ML estimates (not first-principles results):

Sm3NbO6 (Cmc21, #36) by ML-r2SCAN+U => B 138 GPa
Sc2Al8Co5Rh5 (P-6, #174) by ML-DFT (r2SCAN) => B 157 GPa